Surrogate-model predictions

compound  theory  work of separation (WoS) [J m-2]
R-3m RbNdS2(10-14)/F-43m gallium antimonide (110) interface  estimated r²SCAN+rVV10  0.43
Pm-3m MgPd(110)/R-3m PtTe(0001) interface  estimated r²SCAN+rVV10  1.29